formula  functional  remark  Schottky barrier Φn [eV]
Cmcm VB(001) on R-3m RbNdO2(0001)  ML-r2SCAN+rVV10 with HSE06 band edges  this method failed a lab check; 4f levels left out  4.1
Pd2Si(10-10) contact to CaZrO3(100)  ML-r2SCAN+rVV10 with HSE06 band edges  this method failed a lab check  1.6
YP(100) contact to rhombohedral InSe(0001)  ML-r2SCAN+rVV10 with HSE06 band edges  this method failed a lab check  -0.2
Ta3Al2C(100) contact to Bi2O2Se(112)  ML-r2SCAN+rVV10 with HSE06 band edges  this method failed a lab check  -0.5
I4/mmm Mn3Ga(001) on P4/mbm KAlF4(001)  ML-r2SCAN+rVV10 with HSE06 band edges  this method failed a lab check  5.3
Pnma IrSi(010) on F-43m ZnS(110)  ML-r2SCAN+rVV10 with HSE06 band edges  this method failed a lab check  1.4
BaPd(010) contact to CuPN2(100)  ML-r2SCAN+rVV10 with HSE06 band edges  this method failed a lab check  2.2
Ir(111) contact to ZnAl2Se4(100)  ML-r2SCAN+rVV10 with HSE06 band edges  this method failed a lab check  2.0
ZrB2(10-11) contact to NaI(100)  ML-r2SCAN+rVV10 with HSE06 band edges  this method failed a lab check  1.5
Cu(100) contact to AgTaF6(102)  ML-r2SCAN+rVV10 with HSE06 band edges  this method failed a lab check  2.5
PtTe2(0001) contact to rhombohedral MoS2(0001)  ML-r2SCAN+rVV10 with HSE06 band edges  this method failed a lab check  0.4
TaRu(101) contact to SrO(100)  ML-r2SCAN+rVV10 with HSE06 band edges  this method failed a lab check  0.6